Approximate values from a learned model (not first-principles results):

[ML-r2SCAN] CuCa3Sn2S8 [#44]: ZPE = 35 meV/atom
[ML-r2SCAN] ScPdP [#11]: E_form (SOC) = -1.3 eV/atom